MnRbCrSe3 (Cmcm) / ML-r2SCAN / plasma frequency: 1.47 eV
Y2RuZn (P4/mmm, No. 123) / ML-r2SCAN / plasma frequency: 4.76 eV
Y8Lu12MgRu2Rh2 (Imm2, No. 44) / ML-r2SCAN / plasma frequency: 1.67 eV
La3Si2Ag2Ge2 (Pmmn, No. 59) / ML-r2SCAN / plasma frequency: 2.20 eV